Calculated results with some random noise added

Q: What does approximate hybrid DFT (HSE06) give for migration of the Pd interstitial in α-quartz GeO2 (neutral)?
A: The energy barrier for migration along [0 0 1] is 0.23 eV.